# Approximate values from a learned model for known or invented materials

Task: estimate the ML-DFT-r2SCAN result for MgPd4PtAs [P4/mmm].
Answer: rms Fermi velocity 7.00 ×10⁵ m/s